{"formula": "Hf1 Ir16 O48 Pb15", "sg": "Cm", "xc": "ML-r2SCAN", "abs(P(E_F)) [%]": 3.2}
{"formula": "C1 Co1 La1", "sg": "Cmcm", "xc": "ML-r2SCAN", "abs(P(E_F)) [%]": 0.0}